Machine-learning estimates, not calculations

| formula | symmetry | case | theory | result |
|---|---|---|---|---|
| α-quartz SiO2 | P3221 | Y-on-Si substitution in the first coordination shell of interstitial H | ML-estimated HSE06 | Fermi-level-dependent binding energy at the valence band's top 0.55 eV |
| monoclinic HfO2 | - | Zr at a Hf site next to a Fe interstitial | ML-estimated HSE06 | binding energy (positive if they attract) (Zr_Hf(0) + Fe_i(-1) → Zr_Hf–Fe_i(-1)) 0.23 eV |
| diamond cubic Si | Fd-3m | Sc_Si-Cl_i complex | surrogate HSE06 | binding energy in the neutral charge state 1.97 eV |